Ge2Te2Se (space group C2/c) / ML-r²SCAN+rVV10 / bulk modulus 15.4 GPa
Bi2Si2O7 (space group P21/c), Bi_i defect / ML-HSE06 (remark: further charges may be stable) / transition level above valence band (+1/0) 3.09 eV
SnSc2Hf4Ba2S14 (space group P21) / ML-r²SCAN / electronic permittivity by r2SCAN 6.75
tetragonal copper gallium diselenide (101) on top of tetragonal calcium hydride iodide (001) / ML-r²SCAN+rVV10 with HSE06 band edges / valence offset (film less substrate) 1.20 eV
BiGa3Nb12O36 (space group Cm), Ga on Nb's site / ML-HSE06 (remark: further charges may be stable) / transition level above valence band (+1/0) 0.88 eV
C9H4CrLa2O4 (space group P21/c) / ML-HSE06 / predicted band gap 3.11 eV
non-crystalline Ge0.58Si0.05Te0.29S0.08 / ML-r²SCAN+rVV10 (remark: a learned potential made the glass) / density 5.05 g/cm³
SnAgLaS4 (space group Imma) / ML-HSE06 / electronic permittivity 6.57
bismuth (0001)/La-terminated X1 oxyorthosilicate-type lanthanum oxyorthosilicate (010) stack / ML-r²SCAN+rVV10 with HSE06 band edges / electron barrier 2.87 eV
La3Y5Si8 (space group I4/mmm) / ML-r²SCAN / shear modulus 50 GPa
GaNi15Sb4 (space group P4/mmm) / ML-r²SCAN / formation energy -0.13 eV per atom
copper (111)/titanium dioxide (101) (anatase type) stack / ML-r²SCAN+rVV10 with HSE06 band edges / electron barrier 0.15 eV
LaLiSiO4 (space group P-1) / ML-r²SCAN (remark: without LO-TO splitting) / highest zone-center phonon frequency 980 cm⁻¹
non-crystalline K0.79Al0.21O0.71 / ML-r²SCAN+rVV10 (remark: a learned potential made the glass) / density 2.98 g/cm³
zirconium nitride chloride monolayer/PdBi2 / ML-r²SCAN+rVV10 with HSE06 band edges (remark: this method failed a lab check) / electron barrier 0.14 eV
HfPtGe (space group Pnma) / ML-r²SCAN / shear modulus 87 GPa
rhombohedral barium orthovanadate (01-15) on top of orthorhombic silicon diselenide (110) / ML-r²SCAN+rVV10 with HSE06 band edges / valence offset (film less substrate) -1.10 eV
Cs3InO6 (space group P3221) / ML-r²SCAN / shear modulus 9.9 GPa
non-crystalline lanthanum silicon tantalum oxynitride (Si/(La+Si+Ta) = 0.39, Ta/(La+Si+Ta) = 0.1, N/(N+O) = 0.14) / ML-r²SCAN (remark: a learned potential made the glass) / formation energy -3.10 eV/atom
Bi7Nd14Li7Ba7O45 (space group P3m1) / ML-r²SCAN (remark: 4f levels left out) / predicted band gap 0.96 eV
Pd3Ir3Cu6Ga5Mg7 (space group F-43m) / ML-r²SCAN / formation energy -0.40 eV per atom
I4/mmm Ba4As2O(110) on I41/amd HfSiO4(110) / ML-r²SCAN+rVV10 with HSE06 band edges / valence offset (film less substrate) 5.84 eV
c-BN (001)–Hf5Sn3 interface / ML-r²SCAN with HSE06 band edges (remark: this method failed a lab check) / electron barrier 3.03 eV
vivianite-type Mg3(PO4)2·8H2O / ML-r²SCAN+U+rVV10 and HSE06 / electronic permittivity 2.34